Estimates for ideal, clean interfaces

Task: estimate the ML-predicted r2SCAN+rVV10 result for Mg₂GeO₄(111) on CaPtF₆(011̄2).
Answer: ideal work of separation (W_sep) 1.44 J m-2

Task: estimate the ML-predicted r2SCAN+rVV10 result for P6/mmm NbAu2(10-11) on Fm-3m Al(111).
Answer: ideal work of separation (W_sep) 2.93 J m-2

Task: estimate the ML-predicted r2SCAN+rVV10 result for Rh₂P(111) on SrTe(100) (remark: this method failed a lab check: work of separation).
Answer: ideal work of separation (W_sep) 1.09 J m-2

Task: estimate the ML-predicted r2SCAN+rVV10 result for Zr₂InN(101̄0) on TiTe₂(0001).
Answer: ideal work of separation (W_sep) 1.09 J m-2

Q: What does ML-predicted r2SCAN+rVV10 give for NiAl(110) on Co₂FeGa(100)?
A: The ideal work of separation (W_sep) is 3.55 J m-2.

Task: estimate the ML-predicted r2SCAN+rVV10 result for Fm-3m PbSe(111) on P42/mnm GeO2(101).
Answer: ideal work of separation (W_sep) 0.44 J m-2

Q: What does ML-predicted r2SCAN+rVV10 give for hexagonal C(0001) on ScGe(111)?
A: The ideal work of separation (W_sep) is 0.3 J m-2.

Task: estimate the ML-predicted r2SCAN+rVV10 result for TiO(201̄) on WSe₂(0001) (remark: this method failed a lab check: work of separation).
Answer: ideal work of separation (W_sep) 0.85 J m-2

Q: What does ML-predicted r2SCAN+rVV10 give for TiSi₂(010) [Fddd] on Ta₂GaC(0001)?
A: The ideal work of separation (W_sep) is 4.16 J m-2.

Q: What does ML-predicted r2SCAN+rVV10 give for CaO(110) covered by Ga(010) (remark: this method failed a lab check: a work of adhesion's change between two substrates)?
A: The separation work is 1.52 J m-2.

Task: estimate the ML-predicted r2SCAN+rVV10 result for TiTe₂(0001) on TaNi₃(001).
Answer: ideal work of separation (W_sep) 1.63 J m-2

Task: estimate the ML-predicted r2SCAN+rVV10 result for TaSi₂(101̄0) on BaCu₂Se₂(001) (remark: this method failed a lab check: work of separation).
Answer: ideal work of separation (W_sep) 2.4 J m-2

Q: What does ML-predicted r2SCAN+rVV10 give for TaNi₂(001) on LaZn₅(101̄0)?
A: The ideal work of separation (W_sep) is 3.51 J m-2.

Task: estimate the ML-predicted r2SCAN+rVV10 result for R-3m Pt3Te4(0001) on Pm-3m AuZn(110).
Answer: ideal work of separation (W_sep) 0.91 J m-2

Q: What does ML-predicted r2SCAN+rVV10 give for Cmcm CaTi2O4(001) on P4/nmm Ta2Se(001)?
A: The ideal work of separation (W_sep) is 0.99 J m-2.

Q: What does ML-predicted r2SCAN+rVV10 give for LaPO₄(010) covered by In(101) (remark: this method failed a lab check: a work of adhesion's change between two substrates)?
A: The separation work is 0.39 J m-2.